Compound & Method & Remark & Electron barrier from the first layer into the second [eV] \\
\hline
NaSbO3/BaSnO3 on LaAlO3(001) & an ML model of a dielectric-dependent hybrid with spin–orbit coupling & this method failed a lab check & 0.4 \\
β-(Al$_{0.375}$Ga$_{0.625}$)$_2$O$_3$–β-(Al$_{0.75}$In$_{0.25}$)$_2$O$_3$ heterointerface (substrate: β-Lu$_2$O$_3$($\bar{2}$01)) & an ML model of a dielectric-dependent hybrid with spin–orbit coupling & this method failed a lab check & 0.5 \\
β-Al$_{0.5}$In$_{0.25}$Ga$_{1.25}$O$_3$–β-Al$_{1.25}$In$_{0.25}$Ga$_{0.5}$O$_3$ heterointerface (substrate: β-Al$_{0.25}$In$_{0.5}$Ga$_{1.25}$O$_3$(010)) & an ML model of a dielectric-dependent hybrid with spin–orbit coupling & this method failed a lab check & 0.5 \\
β-Al$_{1.25}$In$_{0.25}$Ga$_{0.5}$O$_3$–β-(Al$_{0.375}$Ga$_{0.625}$)$_2$O$_3$ heterointerface (substrate: β-Al$_{0.75}$Ga$_{1.25}$O$_3$($\bar{2}$01)) & an ML model of a dielectric-dependent hybrid with spin–orbit coupling & this method failed a lab check & -0.2 \\
β-AlGaO$_3$–β-(Al$_{0.375}$Ga$_{0.625}$)$_2$O$_3$ heterointerface (substrate: β-Al$_{1.25}$Ga$_{0.75}$O$_3$(001)) & an ML model of a dielectric-dependent hybrid with spin–orbit coupling & this method failed a lab check & -0.3 \\
PbSnO$_3$–KTa$_{0.25}$Nb$_{0.75}$O$_3$ heterointerface (substrate: BaSn$_{0.75}$Ge$_{0.25}$O$_3$(001)) & an ML model of a dielectric-dependent hybrid with spin–orbit coupling & this method failed a lab check & -0.5 \\
SrHfO$_3$–Ba$_{0.5}$Pb$_{0.5}$Hf$_{0.75}$Ti$_{0.25}$O$_3$ heterointerface (substrate: Ca$_{0.5}$Pb$_{0.5}$Hf$_{0.25}$Sn$_{0.75}$O$_3$(001)) & an ML model of a dielectric-dependent hybrid with spin–orbit coupling & this method failed a lab check & -1.7 \\
SrZrO$_3$–K$_{0.5}$Na$_{0.5}$TaO$_3$ heterointerface (substrate: SrTiO$_3$(001)) & an ML model of a dielectric-dependent hybrid with spin–orbit coupling & this method failed a lab check & -1.7 \\
PbTiO$_3$–K$_{0.5}$Ag$_{0.5}$Ta$_{0.5}$Nb$_{0.5}$O$_3$ heterointerface (substrate: BaTiO$_3$(001)) & an ML model of a dielectric-dependent hybrid with spin–orbit coupling & this method failed a lab check & -0.1 \\
β-(Al$_{0.25}$Ga$_{0.75}$)$_2$O$_3$–β-(Al$_{0.625}$Ga$_{0.375}$)$_2$O$_3$ heterointerface (substrate: β-Al$_{0.25}$In$_{0.25}$Ga$_{1.5}$O$_3$($\bar{2}$01)) & an ML model of a dielectric-dependent hybrid with spin–orbit coupling & this method failed a lab check & 0.7 \\
Ba$_{0.5}$Pb$_{0.5}$Zr$_{0.25}$Ti$_{0.75}$O$_3$–KNb$_{0.75}$Sb$_{0.25}$O$_3$ heterointerface (substrate: PbTiO$_3$(001)) & an ML model of a dielectric-dependent hybrid with spin–orbit coupling & this method failed a lab check & -0.4 \\
KTa$_{0.25}$Sb$_{0.75}$O$_3$–AgTaO$_3$ heterointerface (substrate: SrHf$_{0.25}$Ti$_{0.75}$O$_3$(001)) & an ML model of a dielectric-dependent hybrid with spin–orbit coupling & this method failed a lab check & 1.2 \\
β-(Al$_{0.75}$In$_{0.25}$)$_2$O$_3$–β-AlGaO$_3$ heterointerface (substrate: β-Al$_{0.25}$Ga$_{1.75}$O$_3$(001)) & an ML model of a dielectric-dependent hybrid with spin–orbit coupling & this method failed a lab check & 0.1 \\
BiLu$_{0.75}$Al$_{0.25}$O$_3$/Pb$_{0.5}$Sr$_{0.5}$HfO$_3$ (substrate: LaAl$_{0.25}$Sc$_{0.75}$O$_3$(001)) & an ML model of a dielectric-dependent hybrid with spin–orbit coupling & this method failed a lab check & 0.5 \\
CaSnO$_3$–NaSbO$_3$ heterointerface (substrate: SrTiO$_3$(001)) & an ML model of a dielectric-dependent hybrid with spin–orbit coupling & this method failed a lab check & -2.0 \\
Ba0.5Pb0.5Zr0.5Ge0.5O3/Ba0.5Pb0.5SnO3 on PrScO3(001) & an ML model of a dielectric-dependent hybrid with spin–orbit coupling & this method failed a lab check & -1.8 \\
K$_{0.5}$Ag$_{0.5}$Ta$_{0.5}$Nb$_{0.5}$O$_3$–Sr$_{0.5}$Pb$_{0.5}$HfO$_3$ heterointerface (substrate: PbSnO$_3$(001)) & an ML model of a dielectric-dependent hybrid with spin–orbit coupling & this method failed a lab check & 1.7 \\
PbHf0.25Sn0.75O3/BaZrO3 on PbHfO3(001) & an ML model of a dielectric-dependent hybrid with spin–orbit coupling & this method failed a lab check & 0.9 \\
La$_{0.5}$Bi$_{0.5}$InO$_3$–SrZrO$_3$ heterointerface (substrate: KTaO$_3$(001)) & an ML model of a dielectric-dependent hybrid with spin–orbit coupling & this method failed a lab check & 0.6 \\
AgTaO$_3$–K$_{0.5}$Ag$_{0.5}$Ta$_{0.5}$Nb$_{0.5}$O$_3$ heterointerface (substrate: NdGaO$_3$(001)) & an ML model of a dielectric-dependent hybrid with spin–orbit coupling & this method failed a lab check & -0.5 \\
BiAlO$_3$–PbGeO$_3$ heterointerface (substrate: LSAT(001)) & an ML model of a dielectric-dependent hybrid with spin–orbit coupling & this method failed a lab check & -1.6 \\
β-Al1.5Ga0.5O3/β-In0.25Ga1.75O3 on β-Ga2O3(−201) & an ML model of a dielectric-dependent hybrid with spin–orbit coupling & this method failed a lab check & -1.3 \\
LaGa0.25Y0.75O3/K0.5Na0.5TaO3 on LaScO3(001) & an ML model of a dielectric-dependent hybrid with spin–orbit coupling & this method failed a lab check & -2.7 \\
CaHfO$_3$–K$_{0.5}$Na$_{0.5}$TaO$_3$ heterointerface (substrate: CaSnO$_3$(001)) & an ML model of a dielectric-dependent hybrid with spin–orbit coupling & this method failed a lab check & -2.5 \\